Estimated by a model fitted to DFT

BN in F-43m, W_B–Coᵢ / surrogate HSE06 hybrid DFT / binding energy (positive if bound) for W_B[0] + Coᵢ[+] → (W_B–Coᵢ)[+]: 1.27 eV
o-HfO₂ in Pca2₁, Nᵢ–Naᵢ / ML-HSE06 hybrid DFT / binding energy (positive if bound) for Nᵢ[3+] + Naᵢ[+] → (Nᵢ–Naᵢ)[4+]: -0.1 eV
WSe₂ in P6₃/mmc, interstitial vanadium diffusion, bulk 2H, 2+ charge state / surrogate r2SCAN meta-GGA / migration barrier: 1.43 eV
Al₂O₃ in C2/m, interstitial W diffusion, θ-phase, 3+ charge state / ML-predicted r2SCAN meta-GGA / migration barrier: 1.78 eV
4H-SiC in P6₃mc, Fe_Si–Nᵢ / ML-estimated HSE06 hybrid DFT / binding energy (positive if bound) for Fe_Si[0] + Nᵢ[+] → (Fe_Si–Nᵢ)[+]: 1.34 eV
InP in F-43m, I migration by the interstitial mechanism, zinc-blende, charge -1 / surrogate HSE06 hybrid DFT / migration barrier: 0.94 eV
Si, Ag_Si–Niᵢ / ML-estimated HSE06 hybrid DFT (remark: shallow levels aren't counted) / transition level ε(-/0) measured from the VBM: 0.69 eV
wurtzite AlN in P63mc, C on N's site next to Zn on Al's site / surrogate HSE06 hybrid DFT (remark: shallow levels aren't counted) / transition level ε(3+/4+) measured from the VBM: 0.85 eV
ZrHfO₄ in Pc, La_Zr–Liᵢ, alloy in an ordered configuration / surrogate HSE06 hybrid DFT / binding energy (positive if bound) for La_Zr[0] + Liᵢ[+] → (La_Zr–Liᵢ)[+]: 0.13 eV
rutile SnO₂ in P4₂/mnm, C_O–Mg_Sn / surrogate HSE06 hybrid DFT (remark: shallow levels aren't counted) / transition level ε(2+/4+) measured from the VBM: 1.58 eV
tetragonal TiSrO₃ in I4/mcm, Mg_Ti–Y_Sr / ML-estimated HSE06 hybrid DFT (remark: shallow levels aren't counted) / transition level ε(-/+) measured down from the CBM: 2.67 eV
ZnTe, diffusion of the Sc_Zn-V_Zn complex, 1- charge state / estimated r2SCAN meta-GGA / migration barrier: 1.35 eV
beta-Ga₂O₃ in C2/m, Cl_O–Ta_Ga / estimated HSE06 hybrid DFT / binding energy (positive if bound) for Cl_O[+] + Ta_Ga[0] → (Cl_O–Ta_Ga)[+]: -0.04 eV
2H-MoS₂, Re_Mo–Clᵢ / surrogate HSE06 hybrid DFT / binding energy (positive if bound) for Re_Mo[+] + Clᵢ[+] → (Re_Mo–Clᵢ)[2+]: -0.25 eV
GaAs, Al_Ga–In_Ga / surrogate HSE06 hybrid DFT / binding energy (positive if bound) for E_F at the VBM: -0.01 eV
ZrO2 in P42/nmc, I migration by the vacancy mechanism, tetragonal, on O's site, paired with a vacancy of O, charge +3 / ML-estimated r2SCAN meta-GGA / migration barrier: 1.99 eV